Estimates from a network trained on simulations for real and hypothetical materials.

Calculations on Nb on the Hf site (Nb$_\text{Hf}$) in Hf$_2$Al$_2$Ca$_2$O$_9$ (Pbcn, #60) with ML-r2SCAN with HSE06 band edges (remark: further charges may be stable) yield a transition level below conduction band (0/-1) of 1.77 eV.

Calculations on Ga$_4$W$_2$Gd (I4/mmm, #139) with ML-r2SCAN meta-GGA yield a magnon bandwidth of 3.1 meV.